These calculated values have been blurred a little, so none is exact.

Here the E_m in the (0 0 1) plane for the Si–vacancy pair moving on the Al sublattice in corundum Al2O3 (R-3c, No. 167, doubly negative) is given by approximate HSE06 as 2.4 eV.
We consider the Ga–vacancy pair moving on the Cu sublattice in fcc Cu (Fm-3m, No. 225), for which the approximate r2SCAN highest TS energy among impurity hops is about 0.41 eV.
For tetragonal W5Si3 (101) on monoclinic Nb6C5 (11-1), the work of separation expected from approximate r2SCAN+rVV10 is 5.05 J/m^2.
System: Ru alloyed with Sc (T = 600 K); functional: approximate r2SCAN; ΔG_seg (bulk → GB): -0.48 eV.
Within the approximate r2SCAN approximation, the migration barrier in all three dimensions for diffusion of interstitial C in zinc-blende TeZn (F-43m, No. 216, doubly negative) takes the value about 1.5 eV.
Based on approximate HSE06, the bulk-to-interface segregation energy ΔE_seg (AlAs bulk reference) for Sn incorporated on Al or Ga sites at the AlAs/GaAs(001) heterojunction interface (at a coverage of 1.56 × 10¹⁴ atoms cm⁻²) is estimated at 0.0 eV.
Note that the approximate HSE06 bulk-to-interface segregation energy ΔE_seg (Si0.5Ge0.5 bulk reference) for P substituting for Ge or Si at the Si0.5Ge0.5/Si(111) heterointerface (at a coverage of 1.95 × 10¹⁴ atoms cm⁻²) (remark: the alloy is an ordered stand-in) is -0.12 eV.
Method: approximate dielectric-dependent hybrid+SOC; property: barrier height for electrons going from La0.5Y0.5ScO3 to LaScO3; structure: La0.5Y0.5ScO3/LaScO3 on a (001) SrSnO3 substrate (remark: this method failed a lab check: barrier for electrons); value: 0.06 eV.
We report the approximate HSE06 (0/2−) thermodynamic transition level above the valence band edge for the O_N–H_i pair in sinoite (N2OSi2) (remark: the host may rearrange around O_N–H_i(-2)) as 5.5 eV.
This section concerns CaFe2O4-type SrY2O4 (001) on cubic SrSe (100), whose work of separation in approximate r2SCAN+rVV10 is 0.6 J/m^2.
Question: For N on Te's site next to P on Te's site in ZnTe (F-43m) (remark: the host may rearrange around N_Te–P_Te(+2)), what is the (2+/2−) thermodynamic transition level below the conduction band edge in approximate HSE06? Answer: about 1.65 eV.
In the approximate r2SCAN description of Re migration by the vacancy mechanism in Au (Fm-3m, fcc, on Au's site, paired with a vacancy of Au), the Arrhenius activation energy for diffusion is about 1.44 eV.
